- Ba$_{2}$Sr$_{2}$YLuAg$_{2}$S$_{8}$ (P2/m, No. 10): ML-r²SCAN shifted to the HSE06 gap+SOC direct absorption edge (α = 1 μm⁻¹) 2.83 eV
- VCo$_{3}$B$_{8}$ (Cm, No. 8): ML-DFT (r2SCAN) abs(P(E$_{F}$)) 0.9 %
- Ca$_{2}$ScVO$_{6}$ (P2$_{1}$/c, No. 14): ML-DFT (r2SCAN) E(VB) − E(VB−1) 0.000 eV
- NaHMo$_{2}$O$_{6}$ (Fm$\bar{3}$m, No. 225): ML-DFT (r2SCAN) mean atomic volume 12.2 Å³ per atom
- Sr$_{2}$SiSb$_{3}$Pd$_{4}$ (C2/m, No. 12): ML-DFT (r2SCAN) worst-axis ρ$_{0λ}$ 33.7 ×10⁻¹⁶ Ω m²
- Dy2BeO4 (Pnma), at 300 K: ML-DFT (r2SCAN) lattice thermal conductivity 3.6 W/m-K
- Y$_{16}$Ga$_{8}$Si$_{21}$Ni$_{32}$Sb$_{3}$ (P4mm, No. 99): ML-DFT (r2SCAN) N(E$_{F}$) 0.502 per eV per atom
- BaTiO$_{3}$(11$\bar{2}$0) (R3m) covered by NaH(100) (Fm$\bar{3}$m): ML-r²SCAN+rVV10 interface dipole -0.33 eV
- CaBr$_{2}$(110) (Pnnm) covered by CdTe(110) (F$\bar{4}$3m): ML-r²SCAN+rVV10 interface dipole -0.49 eV
- Ru$_{5}$AsSi$_{4}$ (P4/mmm, No. 123): ML-DFT (r2SCAN) root mean square (RMS) electron velocity on the Fermi surface 8.6 ×10⁵ m/s
- Y$_{2}$RhGe$_{3}$ (P6/mmm, No. 191): ML-DFT (r2SCAN) (remark: probably metallic, and in good metals electrons carry most of the heat) κ$_{L}$,min 0.800 W/m-K
- Ag(VO$_{3}$)$_{2}$ (C2/c, No. 15): ML-r²SCAN+D4 maximum local moment m$_{max}$ 0.39 μ_B